# Surrogate-model predictions for materials that may not exist (not calculations)

With ML-DFT (r2SCAN), we obtain for orthorhombic ZnPd2Sr3 (No. 62) a formation energy per atom of -0.51 eV atom⁻¹. With ML-HSE06+SOC, we obtain for the InxGa1−xAs (x = 0.375)/InAs1−xPx (x = 0.75) heterojunction grown on GaSb(110) (remark: this method failed a lab check) a hole barrier from In0.375Ga0.625As into InAs0.25P0.75 of 0.36 eV. Calculations on P6222 NbGe2(0001) on F-43m GaSb(100) with ML-r²SCAN+rVV10 with HSE06 band edges (remark: this method failed a lab check) yield a Schottky barrier height for electrons of 0.60 eV. Calculations on orthorhombic SnAl2Ca6 (No. 71) with ML-DFT (r2SCAN) yield a shear modulus of elasticity of 19.0 GPa. Calculations on the largely disordered AlTl/zirconia interface with ML-DFT (r2SCAN) (remark: a learned potential made the glass) yield a work of separation W_sep without relaxation of 1.46 J/m2. Calculations on monoclinic BiSb3Te6 (No. 11) with ML-r²SCAN+rVV10 yield a formation energy per atom of -0.13 eV atom⁻¹. Calculations on amorphous Al13As13Se74 with ML-r²SCAN+D3 (remark: a learned potential made the glass) yield a ΔE_form of -0.19 eV atom⁻¹. With ML-r²SCAN+rVV10, we obtain for LaLu3Cd2Sn6Pt4 (Cmcm) a shear modulus of elasticity of 44.7 GPa. With ML-DFT (r2SCAN), we obtain for cubic Ni19Al3Sc2Mg3Ca6 (No. 198) a formation energy per atom of -0.28 eV atom⁻¹. With ML-DFT (r2SCAN), we obtain for the PtAu/alumina interface (remark: a learned potential made the glass; this method failed a lab check) an effective work function (EWF) of 5.21 eV. With ML-r²SCAN+U, we obtain for tetragonal SnCoCs2O4 (No. 82) a hole mass of 7.3 m_e. With ML-DFT (r2SCAN), we obtain for tetragonal Al4CuPt3Ca2 (No. 115) an intraband plasma frequency of 4.93 eV. With ML-DFT (r2SCAN), we obtain for trigonal Cu2MnGd2BaPo2O10 (No. 164) an intraband plasma frequency of 1.68 eV. Calculations on cubic TaMgLaSrO6 (No. 216) with ML-DFT (r2SCAN) (remark: without LO-TO splitting) yield a highest Γ-point phonon frequency of 835 1/cm. Calculations on amorphous Ag23Ge16In13Se48 with ML-r²SCAN with HSE06's shift (remark: a learned potential made the glass; this method failed a lab check) yield a predicted band gap energy by the Tauc method of 0.87 eV. With ML-hybrid DFT (HSE06), we obtain for antimony substituting for tin in monoclinic Sn2InBi3Se8 (No. 12) (remark: further charges may be stable) a transition level ε(+1/0) measured from the VBM of 0.66 eV.